orthorhombic Pd-Zn compound Pd9Zn10 (space group Immm) by ML-r²SCAN => bulk modulus 153 GPa
orthorhombic Mg2In3As3Te2 (space group Imm2) by ML-r2SCAN+rVV10 => bulk modulus 49.0 GPa
Ag2Ni2(SeO4)3 (space group P213) by ML-r2SCAN+U => estimated band gap 2.34 eV
Hf3Ge2 on c-BN(110) by ML-r2SCAN with HSE06 band edges (remark: this method failed a lab check) => electron barrier 3.08 eV
amorphous Nb81Ni13B6 oxide by ML-r2SCAN with HSE06's shift (remark: a learned potential made the glass; this method failed a lab check) => estimated Tauc gap 4.12 eV
a-SiO2/a-HfO2 heterostructure with a ternary oxide interlayer of 50 cation% P and 50 cation% U by ML-r²SCAN (remark: a learned potential made the glass; this method failed a lab check; the HfO2 is largely crystalline) => threshold shift -0.452 V
B10O9N4 (space group Amm2), (010) surface by ML-r²SCAN => ionization energy 6.75 eV
82.4WO3-17.6Ta2O5 glass (mol%) by ML-r²SCAN (remark: a learned potential made the glass) => static dielectric constant 13.5